Machine-learning estimates, not calculations

Task: estimate the ML-estimated HSE06 result for a pair made of a beryllium dopant on a silicon site and an iron dopant on a carbon site in 4H-SiC (remark: shallow levels aren't counted).
Answer: E(0/1-) - E$_{VBM}$ 1.98 eV

Task: estimate the estimated HSE06 result for B on N's site next to Ta on B's site in h-BN in P63/mmc.
Answer: complex binding energy for (B$_{\mathrm{N}}$-Ta$_{\mathrm{B}}$)$^{1-}$ formed from B$_{\mathrm{N}}^{1-}$ + Ta$_{\mathrm{B}}^{0}$ (> 0 is attractive) 2.85 eV

Q: What does estimated HSE06 give for a pair made of a rhenium dopant on a gallium site and nitrogen in an interstitial position in monoclinic Ga$_{2}$O$_{3}$ (remark: shallow levels aren't counted)?
A: The E(1+/0) - E$_{VBM}$ is 3.02 eV.

Q: What does ML-HSE06 give for a pair made of an yttrium dopant on an aluminum site and potassium in an interstitial position in alpha-Al$_{2}$O$_{3}$ in R-3c, No. 167 (remark: shallow levels aren't counted)?
A: The E(1+/1-) - E$_{VBM}$ is 7.43 eV.

Q: What does ML-HSE06 give for vacancy-assisted diffusion of substitutional copper on scandium sites in Sc$_{2}$O$_{3}$ in Ia-3, No. 206 (bixbyite, q = -4)?
A: The migration barrier is 2.16 eV.

Q: What does ML-estimated r2SCAN give for migration of the phosphorus interstitial in MgO in Fm-3m, No. 225 (rock-salt, q = +5)?
A: The migration barrier is 3.23 eV.

Q: What does surrogate HSE06 give for a pair made of a phosphorus dopant on a nitrogen site and hydrogen in an interstitial position in wurtzite AlN (remark: shallow levels aren't counted)?
A: The E(3+/1+) - E$_{VBM}$ is 0.1 eV.

Q: What does ML-estimated HSE06 give for a pair made of an aluminum dopant on a calcium site and a scandium dopant on a calcium site in cubic CaF$_{2}$ (remark: shallow levels aren't counted)?
A: The E(1+/0) - E$_{VBM}$ is 7.88 eV.

Task: estimate the ML-HSE06 result for a pair made of a scandium dopant on a zirconium site and interstitial zirconium in monoclinic ZrO$_{2}$ (remark: shallow levels aren't counted).
Answer: E(1-/2-) - E$_{VBM}$ 5.18 eV

Task: estimate the ML-predicted r2SCAN result for migration of the gallium interstitial in BeO in P6$_{3}$mc, No. 186 (wurtzite, q = +1).
Answer: migration barrier 0.93 eV

Task: estimate the ML-HSE06 result for a pair made of a carbon dopant on an oxygen site and a cadmium dopant on a hafnium site in baddeleyite-type HfO$_{2}$ (remark: shallow levels aren't counted).
Answer: E(4+/2+) - E$_{VBM}$ 2.28 eV

Q: What does estimated HSE06 give for Fe on Ge's site next to Se on O's site in α-quartz GeO2 in P3121 (remark: shallow levels aren't counted)?
A: The E(2+/1+) - E$_{VBM}$ is 1.13 eV.